| crystal | space group | theory | effective mass of electrons [mₑ] |
|---|---|---|---|
| LiAl4O5(OH)3 | C2 | ML-DFT-r2SCAN | 0.5 |
| SrPuTl2H4Br16 | P1 | ML-r2SCAN+rVV10 | 20 |
| BeGeF6 | P-31c | ML-DFT-r2SCAN | 0.7 |
| CaV2Zn2Fe2Cl6F8 | C2/m | ML-r2SCAN+U | 1.6 |
| BaIr3O(PO4)3 | P21/m | ML-r2SCAN+U | 2.4 |
| BaYS2F | P4/mmm | ML-DFT-r2SCAN | 0.4 |
| HfReSb3PbO14 | P1 | ML-DFT-r2SCAN | 2.5 |
| As4Te5Se | Cm | ML-r2SCAN+rVV10 | 0.18 |
| Ba3Mn2Co4P4O20 | R-3 | ML-r2SCAN+U+rVV10 | 20 |
| Cs2HgS2 | Cmmm | ML-r2SCAN+rVV10 | 0.7 |
| CaAg11AuF14 | P21 | ML-DFT-r2SCAN | 0.8 |
| Er2TeO6 | P4/nmm | ML-DFT-r2SCAN | 0.5 |